Estimates for ideal, clean interfaces

Q: What does estimated r²SCAN+rVV10 give for RuAl (110)/Zr-terminated ZrB2 (0001) (remark: this method has passed no lab check, and failed one on pairs that react)?
A: The interfacial cleavage energy is 4.71 J/m^2.

Task: estimate the estimated r²SCAN+rVV10 result for rhombohedral RbLaS2 (10-14) with a rhombohedral GeTe (11-20) overlayer.
Answer: work of separation (WoS) 0.46 J/m^2